# Neural-network predictions for real and hypothetical materials (not simulated directly)

## orthorhombic FeAs2O6 (space group No. 60)
ML-HSE06 hybrid DFT results
refractive index: 2.02

## argyrodite-type Ag7AsS6
ML-PBEsol+U, on the structure from r2SCAN, of the electrons alone, at long wavelengths results
refractive index: 2.93

## Ba3Ge6O9N4 (space group P3)
ML-r2SCAN meta-GGA results
refractive index: 1.85

## triclinic Cu2Mg(PO4)2 (space group No. 2)
ML-r2SCAN+U and HSE06 results
refractive index: 1.74